At the ML-r2SCAN level, RhPt2Y2 (No. 71) shows an interband imaginary permittivity ε″ at 0.75 eV of 38.0.
At the ML-r2SCAN level, Pt10Pd5Cu3Lu12 (No. 123) shows an interband imaginary permittivity ε″ at 2 eV of 14.8.